Machine-learning estimates, not calculations

Al2O3 (C2/m), W migration by the interstitial mechanism, θ-phase, charge 0 by surrogate r²SCAN -> migration barrier 0.8 eV
h-BN (No. 194), N-on-B antisite defect next to a W dopant on a B site (NB–WB) by ML-estimated HSE06 (remark: shallow levels aren't counted) -> (2+/+) level relative to the valence band maximum 1.43 eV
beta-Ga$_2$O$_3$, Ge dopant on a Ga site next to a Lu dopant on a Ga site (GeGa–LuGa) by ML-estimated HSE06 -> complex binding energy ($\mathrm{Ge_{Ga}}^{•}$ + $\mathrm{Lu_{Ga}}^{×}$ → ($\mathrm{Ge_{Ga}}$–$\mathrm{Lu_{Ga}}$)$^{•}$, energy released on pairing) 0.03 eV
4H-SiC (P63mc), S on C's site next to Sn on Si's site by ML-predicted HSE06 -> complex binding energy ($\mathrm{S_{C}}^{••}$ + $\mathrm{Sn_{Si}}^{×}$ → ($\mathrm{S_{C}}$–$\mathrm{Sn_{Si}}$)$^{••}$, energy released on pairing) -0.14 eV
HfO$_2$ (No. 29), Br dopant on an O site next to a Cu dopant on a Hf site (BrO–CuHf) by ML-HSE06 -> complex binding energy (E$_F$ at the CBM, energy released on pairing) 0.67 eV
MgO, F dopant on an O site next to Cu in an interstitial position ($\mathrm{F_{O}}$–$\mathrm{Cu_{i}}$) by surrogate HSE06 (remark: shallow levels aren't counted) -> (3+/2+) level's depth below the conduction band minimum 4.64 eV
GaN (P63mc), W migration by the vacancy mechanism, wurtzite, on Ga's site, paired with a vacancy of Ga, charge -2 by ML-predicted r²SCAN -> migration barrier 2.76 eV
GaAs, diffusion of interstitial Si, q = +1 by ML-HSE06 -> migration barrier 0.88 eV